Within ML-r2SCAN meta-GGA, LaMn₃BS₆ in P2₁/m is found to have a predicted E_gap of 1.22 eV. Al0.0625Ga0.9375As/Al0.875Ga0.125As0.9375P0.0625 on GaAs(001) was studied in ML-HSE06 with spin–orbit coupling (remark: this method failed a lab check), where its VBM of the first layer relative to the second layer equals 0.51 eV. Si₀.₉B₀.₁O₁.₉₅ in contact with silicon was studied in ML-r²SCAN with hybrid band edges (remark: a learned potential made the glass; this method failed a lab check), where its CBO (insulator relative to the semiconductor) equals 3.24 eV. Within ML-HSE06 hybrid DFT, Te8O15 in P-1 is found to have a mh* of 3.03 m_0.